Estimates for ideal, clean interfaces

[ML-r2SCAN+rVV10] HfSi(210)/Mg(0001) interface (remark: this method has passed no lab check, and failed one on pairs that react): work of separation (WoS) = 2 J m⁻²
[ML-r2SCAN+rVV10] I4/mmm Hf3Te2(001) on I4mm Pb2ZrTiO6(110) [perovskite (100)] (remark: this method failed a lab check: work of separation): work of interfacial separation = 0.4 J m⁻²